Output of a DFT surrogate for known or invented materials (not first-principles results)

Ca4SiN4 in Ibca
functional: ML-r²SCAN shifted to the HSE06 gap
nc(589 nm): 2.33

Na2SeBr6 in R-3
functional: ML-r²SCAN+rVV10 shifted to the HSE06 gap
nc(589 nm): 2.53

Ca2GeS4 in Ama2
functional: ML-r²SCAN+rVV10 shifted to the HSE06 gap
nc(589 nm): 2.35

NaCu2(SeO3)2(OH) in Pnma
functional: ML-r²SCAN shifted to the HSE06 gap
nc(589 nm): 1.88